Surrogate-model predictions

ML-HSE06 predicts that C on B's site next to Si on N's site in BN (F-43m) (remark: shallow levels aren't counted) has a thermodynamic charge transition level (0/-2) from the valence band of 5.55 eV.

ML-predicted HSE06 gives the O_Si-Fe_i pair in zinc-blende SiGe (F-43m) (an ordered alloy) (remark: shallow levels aren't counted) a thermodynamic 0/-1 level above the valence band of 0.73 eV.

surrogate HSE06 gives P in place of one O atom paired with Sc substituting for Hf in monoclinic HfO2 (P21/c) (remark: shallow levels aren't counted) a transition level above valence band (+6/+4) of 1.37 eV.

surrogate HSE06 gives the 1NN complex of Cu occupying one Hf site with Mn occupying one Hf site in Hf0.5Zr0.5O2 in hafnia's polar orthorhombic form, with Hf and Zr in alternate (001) planes (remark: shallow levels aren't counted) a transition level above valence band (-3/-4) of 3.08 eV.

ML-HSE06 gives a Ni interstitial beside W substituting for Al in wurtzite AlN (remark: shallow levels aren't counted) an energy of the 0/-1 transition above the valence band top of 4.7 eV.

ML-estimated HSE06 predicts that Se on O's site next to Ti on Al's site in corundum (Al2O3) (remark: shallow levels aren't counted) has a transition level above valence band (+3/+2) of 0.96 eV.

ML-HSE06 gives substitutional Pd on the Si site as a nearest neighbour of an empty C lattice site in 3C-SiC (remark: shallow levels aren't counted) a 0/-1 level, VBM-referenced of 2.08 eV.